Estimates for ideal, clean interfaces

| formula | functional | remark | work of separation [J/m²] |
|---|---|---|---|
| tetragonal BiOCl(001)/cubic ScPtSb(100) | ML-r2SCAN+rVV10 | - | 0.56 |
| Pm-3m Pd3Sn(110) on I-42d CaGeN2(001) | ML-r2SCAN+rVV10 | this method failed a lab check: work of separation | 2.16 |
| trigonal GeO$_{2}$(10-11)/rhombohedral BaTiF$_{6}$(01-12) | ML-r2SCAN+rVV10 | - | 1.23 |
| tetragonal ZrSiS(001)/cubic perovskite RbCaF$_{3}$(100) | ML-r2SCAN+rVV10 | this method failed a lab check: work of separation | 0.35 |
| hexagonal MoP(10-11)/orthorhombic ScSi(111) | ML-r2SCAN+rVV10 | - | 3.24 |
| Ce(111) on MgSiN2(100) (β-NaFeO2 structure) | ML-r2SCAN+rVV10 | this method failed its lab check | 2.26 |
| tetragonal Hf$_{2}$Ge(101)/CaF2-type NiSi$_{2}$(111) | ML-r2SCAN+rVV10 | - | 2.9 |
| hexagonal NbN(10-11)/tetragonal TaO$_{2}$(101) | ML-r2SCAN+rVV10 | - | 3.05 |
| Fm-3m Pt(100) on Pnma ZrGe(010) | ML-r2SCAN+rVV10 | - | 4.61 |
| Ce(001) on B-ended VB2(0001) (aluminium diboride structure) | ML-r2SCAN+rVV10 | this method has passed no lab check, and failed one on pairs that react | 4.4 |
| orthorhombic Sr$_{2}$Si(010)/rhombohedral KLaTe$_{2}$(01-12) | ML-r2SCAN+rVV10 | - | 0.74 |
| tetragonal K$_{2}$UO$_{4}$(001)/orthorhombic RuSb$_{2}$(010) | ML-r2SCAN+rVV10 | - | 0.33 |